# Approximate values from a learned model for real and hypothetical materials (not calculations)

Calculations on Ba2GdHfHO5 (Pma2) with ML-r²SCAN yield an ion-clamped dielectric constant (r²SCAN) of 4.22.
Calculations on Ag2NiZn3 (Fmmm) with ML-r²SCAN yield a predicted energy gap of 0.00 eV.